Surrogate-model predictions

HfH2 (101) [I4/mmm]/KCl (100) [Fm-3m] interface | estimated r²SCAN+rVV10 (remark: this method failed a lab check: work of separation) | ideal work of separation (W_sep) 0.3 J m⁻²
Fm-3m LaBi(100) on I4/m Ta4N5(001) | estimated r²SCAN+rVV10 | ideal work of separation (W_sep) 1.6 J m⁻²
Ta (100) [Im-3m]/MgCu2 (100) [Fd-3m] interface | estimated r²SCAN+rVV10 | ideal work of separation (W_sep) 3.5 J m⁻²
Nb6C5 (11-1) [C2/m]/LaZn (110) [Pm-3m] interface | estimated r²SCAN+rVV10 | ideal work of separation (W_sep) 3.2 J m⁻²
Zr (0001) [P63/mmc]/MoO2 (101) [P42/mnm] interface | estimated r²SCAN+rVV10 | ideal work of separation (W_sep) 4.4 J m⁻²
YPd3 (100) [Pm-3m]/LuRh2 (110) [Fd-3m] interface | estimated r²SCAN+rVV10 | ideal work of separation (W_sep) 3.7 J m⁻²
Ag (100) [Fm-3m]/MnSb (10-10) [P63/mmc] interface | estimated r²SCAN+rVV10 | ideal work of separation (W_sep) 1.5 J m⁻²
P63/mmc Mg(10-10) on Fm-3m Cu(111) | estimated r²SCAN+rVV10 | ideal work of separation (W_sep) 2.3 J m⁻²
BaMoO3 (110) [Pm-3m]/CuAlS2 (101) [I-42d] interface | estimated r²SCAN+rVV10 (remark: this method failed a lab check: work of separation) | ideal work of separation (W_sep) 1.6 J m⁻²
BaSiO3 (001) [P212121]/BaSb2O6 (11-20) [P-31m] interface | estimated r²SCAN+rVV10 | ideal work of separation (W_sep) 0.8 J m⁻²
BaBr2 (001) [Pnma]/SrZn2P2 (0001) [P-3m1] interface | estimated r²SCAN+rVV10 | ideal work of separation (W_sep) 0.4 J m⁻²
NbAs (103) [I41md]/RbYS2 (0001) [R-3m] interface | estimated r²SCAN+rVV10 (remark: this method failed a lab check: work of separation) | ideal work of separation (W_sep) 0.3 J m⁻²
ThSe (100) [Fm-3m]/RuO2 (110) [P42/mnm] interface | estimated r²SCAN+rVV10 | ideal work of separation (W_sep) 4.2 J m⁻²
ScPt3 (100) [Pm-3m]/KDyS2 (10-14) [R-3m] interface | estimated r²SCAN+rVV10 (remark: this method failed a lab check: work of separation) | ideal work of separation (W_sep) 1.5 J m⁻²
LaRh2 (100) [Fd-3m]/KLaO2 (10-14) [R-3m] interface | estimated r²SCAN+rVV10 (remark: this method failed a lab check: work of separation) | ideal work of separation (W_sep) 1.4 J m⁻²
Cmcm InI(010) on Pnma BaCl2(100) | estimated r²SCAN+rVV10 | ideal work of separation (W_sep) 0.3 J m⁻²